Surrogate-model predictions

P63/mmc Tc(10-10) deposited on R-3m Sr2NBr(10-14)
functional: estimated r2SCAN+rVV10
remark: this method failed a lab check: work of separation
work of separation: 2 J/m²

Pm-3m YZn(100) deposited on I41md TaP(103)
functional: estimated r2SCAN+rVV10
work of separation: 3.1 J/m²

Fm-3m Ag(110) deposited on Pnma BaCu2Se2(100)
functional: estimated r2SCAN+rVV10
remark: this method failed a lab check: work of separation
work of separation: 1.5 J/m²

Co(0001) on YB6(111) (calcium hexaboride structure)
functional: estimated r2SCAN+rVV10
remark: this method has passed no lab check, and failed one on pairs that react
work of separation: 3 J/m²